# A fitted model's guesses for materials that may not exist (not calculations)

## PbH3VO6·H2O (P212121)
ML-r2SCAN+rVV10 results
average electron effective mass: 7.1 m_0

## Al₂S₂Te (Cc, monoclinic)
ML-DFT (r2SCAN) results
average electron effective mass: 0.45 m_0

## O₇ScVW (P2₁/c, monoclinic)
ML-DFT (r2SCAN) results
average electron effective mass: 2.44 m_0

## C₁₆H₁₉NiS₂ (Pnma, orthorhombic)
ML-r2SCAN+rVV10 results
average electron effective mass: 7.8 m_0

## Ag₃Cs₄F₁₂K (I4/mmm, tetragonal)
ML-DFT (r2SCAN) results
average electron effective mass: 1.37 m_0

## CGa₄N₂O (Pmn2₁, orthorhombic)
ML-r2SCAN, without spin-orbit coupling, over all directions results
average electron effective mass: 0.215 m_0

## Fr2PuI6 (Fm-3m)
ML-r2SCAN+U results
average electron effective mass: 5.9 m_0

## Al₂InNaSe₄ (I422, tetragonal)
ML-r2SCAN+rVV10 results
average electron effective mass: 0.44 m_0

## RbSrO2 (C2/m)
ML-r2SCAN+U results
average electron effective mass: 0.77 m_0

## EuF₆Na₃ (P2₁/c, monoclinic)
ML-r2SCAN+rVV10 results
average electron effective mass: 48 m_0

## AsBr₂PSr₄ (P4̄m2, tetragonal)
ML-r2SCAN+rVV10 results
average electron effective mass: 0.43 m_0

## InK₃O₆Sc₂ (Aem2, orthorhombic)
ML-DFT (r2SCAN) results
average electron effective mass: 0.59 m_0